Predictions of a model fitted to DFT (not simulated directly)

At the ML-r²SCAN level, a neutral V_Ge center in Ge1 O7 Si1 W1 in P-1, No. 2 (germanium-rich environment) shows a defect formation energy of 10.00 eV.
According to ML-HSE06 + SOC, the junction between InGaAs (In content 37.5%) and In0.9375Ga0.0625As0.75P0.25, (001) orientation, at the in-plane lattice constant of In0.375Al0.625As (remark: this method failed a lab check) has a hole barrier from the first layer into the second of -0.03 eV.
At the ML-HSE level, the (01-11) surface of Y2Ge2Te5 in P-3m1 (from the bulk band edges) shows an ionization potential of 4.97 eV.
According to ML-r2SCAN with HSE06 band edges, a Cl_O center in Ba1 O6 Te2 in Cmcm, No. 63 (at the allowed chemical potentials that minimize its formation energy) (remark: further charges may be stable) has a formation energy with Fermi level in mid gap of 1.80 eV.